- Pm-3m YZn (100) deposited on Cmcm CaAg (111): ML-r²SCAN+rVV10 junction contact potential 1.06 eV
- Im-3m W (110) deposited on Pm-3m SrMg (110): ML-r²SCAN+rVV10 junction contact potential 2.02 eV
- Pnma TiSi(001) on Pm-3m MgAu(110): ML-r²SCAN+rVV10 junction contact potential -0.24 eV
- R-3m PtTe (0001) deposited on Fm-3m Cu (111), coincidence cell 4: ML-r²SCAN+rVV10 junction contact potential -0.19 eV
- P-3m1 HfTe2 (0001) deposited on P63/mmc Ti2AlN (0001): ML-r²SCAN+rVV10 junction contact potential -0.06 eV
- Pm-3m FeRh (110) deposited on Cmcm HfSi2 (001): ML-r²SCAN+rVV10 junction contact potential 0.46 eV
- Fm-3m NiSi2 (110) deposited on Cmcm TiSi2 (010): ML-r²SCAN+rVV10 junction contact potential 0.79 eV
- Fm-3m Pt (100) deposited on C2/m NbSb2 (10-1): ML-r²SCAN+rVV10 junction contact potential 0.94 eV
- Im-3m Li (111) deposited on Fm-3m Pt (100): ML-r²SCAN+rVV10 junction contact potential -2.86 eV
- Fd-3m TiW (100) [bcc (100)] deposited on Fd-3m ZrW2 (110), coincidence cell 3: ML-r²SCAN+rVV10 junction contact potential -0.33 eV
- Pm-3m Sr3SnO (100) deposited on Pm-3m Pd3Sn (100): ML-r²SCAN+rVV10 junction contact potential -1.97 eV
- Im-3m Cs (110) deposited on P4/mmm BaNb4O6 (001): ML-r²SCAN+rVV10 junction contact potential -1.13 eV
- Im-3m Fe (100) deposited on Fm-3m TaN (100), coincidence cell 2: ML-r²SCAN+rVV10 junction contact potential 0.74 eV
- Fd-3m NdPt2(110) on Pmn21 WTe2(001): ML-r²SCAN+rVV10 junction contact potential -1.14 eV
- P63/mmc RhTe (10-10) deposited on Pnma IrSi (010): ML-r²SCAN+rVV10 junction contact potential -0.23 eV
- I4/mmm WSi2 (001) deposited on Pm-3n Mo3Si (110): ML-r²SCAN+rVV10 junction contact potential 0.71 eV
- I41/amd Sn (110) deposited on Fm-3m GdSb (100): ML-r²SCAN+rVV10 junction contact potential 0.47 eV
- Fm-3m YSe (100) deposited on P4132 Nb3Al2C (110): ML-r²SCAN+rVV10 junction contact potential -1.35 eV
- Pm-3m Ni3Si (110) deposited on P4/mcc NbTe4 (110), coincidence cell 3: ML-r²SCAN+rVV10 junction contact potential 0.35 eV
- P63/mmc V2AlC(0001) on P21/c WO2(010): ML-r²SCAN+rVV10 junction contact potential -0.82 eV
- Cmcm ZrGe2 (010) deposited on Im-3m Ta (110), coincidence cell 4: ML-r²SCAN+rVV10 junction contact potential 0.04 eV
- I4/m Ta4N5 (001) deposited on R32 Ni3S2 (10-11): ML-r²SCAN+rVV10 junction contact potential -1.91 eV
- Fm-3m LaS (100) deposited on Pa-3 PdSb2 (100): ML-r²SCAN+rVV10 junction contact potential -2.61 eV
- Pm-3m ThTe (100) deposited on P-3m1 HfTe2 (0001), coincidence cell 2: ML-r²SCAN+rVV10 junction contact potential -1.08 eV
- P6222 TaGe2 (10-10) deposited on Fm-3m TaC (100): ML-r²SCAN+rVV10 junction contact potential 0.37 eV
- P4/mcc TaTe4 (100) deposited on P6/mmm YbSi2 (11-21): ML-r²SCAN+rVV10 junction contact potential 0.85 eV
- Fd-3m LaMg2(100) on P63/mmc NiAs(10-10): ML-r²SCAN+rVV10 junction contact potential -2.00 eV
- Pm-3m FeNi3 (111) deposited on Im-3m W (100), coincidence cell 4: ML-r²SCAN+rVV10 junction contact potential 0.68 eV
- R-3m PtTe(0001) on P63/mmc Os(10-11): ML-r²SCAN+rVV10 junction contact potential -0.66 eV
- I4/m Ta4N5(001) on Fm-3m LuS(100): ML-r²SCAN+rVV10 junction contact potential 0.53 eV
- R-3m B13C2 (01-15) deposited on Fm-3m TiC (100): ML-r²SCAN+rVV10 junction contact potential 0.42 eV
- Pm-3m SrMg (111) deposited on Cmcm ScGe (001): ML-r²SCAN+rVV10 junction contact potential -0.73 eV